These calculated values have been blurred a little, so none is exact

alpha-GaN, Ca_Ga-Cd_Ga pair by approximate HSE06 => energy released by the reaction Ca_Ga(0) + Cd_Ga(-1) → Ca_Ga–Cd_Ga(-1) 0.41 eV
C-type Y2O3, Al_Y-N_O complex by approximate HSE06 => complex binding energy for total charge +4 2.08 eV
polar orthorhombic HfO2, complex of substitutional Sr on the Hf sublattice and Ti substituting for Hf by approximate HSE06 (remark: the host may rearrange around Sr_Hf–Ti_Hf(0)) => binding energy (positive if they attract) (Sr_Hf(0) + Ti_Hf(0) → Sr_Hf–Ti_Hf(0)) 0.5 eV
bixbyite In2O3 (Ia-3), one Ge atom in place of a host In atom and a single Ti atom replacing In side by side by approximate HSE06 => complex binding energy with E_F at mid-gap -0.42 eV
hexagonal La2O3, O interstitial with the Al-on-La substitution as its nearest neighbour by approximate HSE06 => pair binding energy (Al_La(0) + O_i(-2) → Al_La–O_i(-2)) 0.68 eV
HfZrO4 (Pc), Y on Zr's site next to a vacancy of O, an ordered alloy by approximate HSE06 => energy released by the reaction Y_Zr(-1) + v_O(+2) → Y_Zr–v_O(+1) 0.66 eV
silicon, Si interstitial immediately neighbouring Al substituting for Si by approximate HSE06 (remark: Al_Si–Si_i(+2) has rearranged away from the named sites) => binding energy (positive if they attract) (Al_Si(-1) + Si_i(+2) + h⁺ → Al_Si–Si_i(+2)) 2.15 eV
cubic diamond (C), O_C-O_C pair by approximate HSE06 => energy gain upon O_C(-1) + O_C(0) → O_C–O_C(-1) 4.88 eV
monoclinic Ga2O3, In occupying one Ga site adjacent to S occupying one O site by approximate HSE06 (remark: In_Ga–S_O(+4) may not be converged; S_O(+4) may not be converged; the host may rearrange around S_O(+4)) => binding energy evaluated at the host's own trapped hole's level 0.06 eV
baddeleyite (ZrO2), Nb on Zr's site next to interstitial O by approximate HSE06 => pair binding energy at total charge -1 0.48 eV
α-quartz SiO2 (P3221), C at a Si site next to a Cu_i interstitial by approximate HSE06 (remark: C_Si–Cu_i can rearrange into a lower defect) => binding energy (positive if they attract) (C_Si(0) + Cu_i(0) → C_Si–Cu_i(0)) 1.74 eV
2H-WSe2 (P63/mmc), Mo_W substitution paired with a tungsten vacancy by approximate HSE06 => binding energy, neutral complex from neutral partners 0.28 eV
4H-SiC (P63mc), Al on Si's site next to P on C's site by approximate HSE06 => binding energy in the neutral charge state 3.67 eV
zinc-blende GaSb (F-43m), vacant Ga site directly beside the Si_Sb substitutional defect by approximate HSE06 (remark: Si_Sb–v_Ga can rearrange into a lower defect) => binding energy of the -1 complex 0.18 eV
h-BN, nearest-neighbour pair of Si occupying one B site and a single Mg atom replacing B by approximate HSE06 => binding energy of the complex formed via Mg_B(-1) + Si_B(+1) → Mg_B–Si_B(0) 1.6 eV
bixbyite Sc2O3, Zr replacing a Sc atom beside N on the O site by approximate HSE06 (remark: N_O–Zr_Sc(+5) has rearranged away from the named sites; N_O–Zr_Sc(+5) may not be converged) => binding energy (positive if they attract) (Fermi level at the host's own trapped hole's level) -1.52 eV
wurtzite AlN, interstitial N adjacent to the H interstitial by approximate HSE06 => complex binding energy for total charge -2 -0.05 eV
cuprite Cu2O, N_O-N_O complex by approximate HSE06 => binding energy of the pair in charge state -1 0.21 eV
InGaZnO4 (P2/m), single Sn atom replacing In and a vacancy on the In sublattice on neighbouring sites, an ordered alloy by approximate HSE06 (remark: Sn_In–v_In(+2) can rearrange into a lower defect; the host may rearrange around Sn_In–v_In(+2); a lower state of Sn_In–v_In(+2) may be missing; the host may rearrange around v_In(0)) => association energy for Sn_In(+1) + v_In(0) + h⁺ → Sn_In–v_In(+2) 0.77 eV
germanium, Sn on the Ge sublattice adjacent to S on the Ge sublattice by approximate HSE06 => energy gain upon S_Ge(+1) + Sn_Ge(0) → S_Ge–Sn_Ge(+1) 0.25 eV
SiGe, ordered as zinc blende (the real alloy is random), substitutional B on the Si site adjacent to P occupying one Si site by approximate HSE06 (remark: B_Si–P_Si(0) can rearrange into a lower defect; B_Si(-1) can rearrange into a lower defect; P_Si(+1) can rearrange into a lower defect) => binding energy evaluated at mid-gap 0.22 eV
rhombohedral LaAlO3, V_La defect immediately neighbouring Sr occupying one La site by approximate HSE06 => defect-pair binding energy for Sr_La(-1) + v_La(-3) → Sr_La–v_La(-4) -0.39 eV
zinc-blende ZnS (F-43m), complex of Al at a Zn site and a vacancy on the S site by approximate HSE06 => energy gain upon Al_Zn(+1) + v_S(+2) → Al_Zn–v_S(+3) -1.57 eV
θ-Al2O3, Ga on Al's site next to a vacancy of Al by approximate HSE06 => energy released by the reaction Ga_Al(0) + v_Al(-2) → Ga_Al–v_Al(-2) 0.23 eV
zinc-blende GaP, N_P substitutional defect paired with Si substituting for Ga at nearest-neighbour distance by approximate HSE06 => E_B (neutral) 0.51 eV
2H-WS2 (P63/mmc), complex of a V_W vacancy and interstitial hydrogen by approximate HSE06 => binding energy, neutral complex from neutral partners 2.82 eV
cubic GaAs, B_Ga-V_Ga complex by approximate HSE06 (remark: B_Ga–v_Ga can rearrange into a lower defect; v_Ga can rearrange into a lower defect) => binding energy for B_Ga(0) + v_Ga(0) → B_Ga–v_Ga(0) 0.08 eV